Estimates, from a fitted model

Each compound, then its ML-estimated unit-cell parameter a [angstroms]
Li2WS4 [#227]: 9.7
Eu3MoBr3O6 [#176]: 8.4
Ge0.96Pb0.04 [#139]: 5.53
Cs2SnF6 [#164]: 6.5
Ce2YN [#129]: 4.25
SrCuSeCl [#129]: 4.28
Mg3Pb8WP6 [#189]: 8.8
Ti5.04Si2.68Al0.252Co0.028 [#193]: 7.6
SnSbBr [#186]: 5.57
Hf2SO [#194]: 3.45
Ti5.064Si2.214O0.25Al0.472 [#193]: 8.0
Ce2B3 [#220]: 5.11
Ho2CoAl4Ge2 [#139]: 4.11
EuRu2 [#194]: 6.6
BaDyTi [P4/nmm]: 4.29
V5Sn7Te6 [#194]: 5.31
Bi2BeTiTe6 [P4mm]: 5.33
Gd3Sb [#223]: 6.21
TbYbV2O8 [#141]: 7.3
Mg0.2Sr0.8Se [#225]: 7.7
Fe1.84Cr0.16S3 [#167]: 8.2
IrSiPb [#198]: 6.8
TaMoC2 [Fm-3m]: 3.93
Sc3SiPb [#221]: 5.23
Sr2Tl2ZnSe2O2 [I4/mmm]: 4.19
Ba7Ga13 [#164]: 4.53
FeGeV3S11 [#167]: 9.0
Se3Ag [#223]: 7.1
SrTi4Zn3O12 [#204]: 6.4
NaFe1.7V0.3PO12S2 [R-3c]: 8.9
BiTe0.3S0.7 [#164]: 4.29
Li3Ca0.2Sr0.8MnN3 [R-3]: 6.17